# Properties predicted by machine learning for possibly hypothetical materials (not first-principles results)

| Crystal | Space group | Case | Functional | Remark | (0/−1) charge transition level above the VBM [eV] |
|---|---|---|---|---|---|
| SiNF | Pca2$_{1}$, No. 29 | Si antisite on the F site | ML-hybrid DFT (HSE06) | further charges may be stable | 3.91 |
| ZnBaO$_{2}$ | P3$_{1}$21, No. 152 | Ga at the Ba position | ML-r2SCAN with HSE06 band edges | further charges may be stable | 2.68 |
| MoMg$_{2}$CaO$_{6}$ | R3, No. 146 | missing Mo atom | ML-r2SCAN with HSE06 band edges | further charges may be stable | 2.16 |
| W$_{2}$V$_{2}$O$_{11}$ | R$\bar{3}$m, No. 166 | missing O atom | ML-DD-RSH-CAM | further charges may be stable | 3.19 |
| Ge$_{3}$TeSe$_{2}$ | P3m1, No. 156 | Mo at the Se position | ML-hybrid DFT (HSE06) | further charges may be stable | 0.22 |
| Bi$_{2}$Si$_{3}$O$_{9}$ | P6$_{3}$/m, No. 176 | Mg at the Bi position | ML-DD-RSH-CAM | further charges may be stable | 1.78 |
| Mo$_{2}$Zn$_{3}$O$_{9}$ | P2$_{1}$/m, No. 11 | Ni at the Zn position | ML-hybrid DFT (HSE06) | further charges may be stable | 4.06 |
| Ba$_{2}$Si$_{3}$O$_{8}$ | P2$_{1}$, No. 4 | N at the O position | ML-r2SCAN with HSE06 band edges | further charges may be stable | 2.20 |
| ordered Sr0.5Ca0.5CO3 | Pmc21 | Li_{Ca} | ML-r2SCAN with HSE06 band edges | further charges may be stable | 1.76 |
| Sr2SiO4 | Pnma | N on O's site | ML-hybrid DFT (HSE06) | further charges may be stable | 2.84 |
| RuVAs | F$\bar{4}$3m, No. 216 | missing vanadium atom | ML-hybrid DFT (HSE06) | further charges may be stable | 0.56 |
| ordered CdTe$_{0.75}$Se$_{0.25}$ | R3m, No. 160 | Fe at the Cd position | ML-DD-RSH-CAM | further charges may be stable | 1.83 |
| AgCuCdGeSe4 | I-4 | In on Cd's site | ML-hybrid DFT (HSE06) | further charges may be stable | 1.06 |
| NaRbCsAs | P$\bar{3}$m1, No. 164 | Ca at the Rb position | ML-r2SCAN+rVV10 with HSE06 band edges | further charges may be stable | 1.13 |
| GaAsS3 | Cmc21 | Li on As's site | ML-hybrid DFT (HSE06) | further charges may be stable | 0.26 |
| Au$_{2}$ZrY$_{2}$RaF$_{18}$ | Cc, No. 9 | S at the F position | ML-hybrid DFT (HSE06) | further charges may be stable | 3.47 |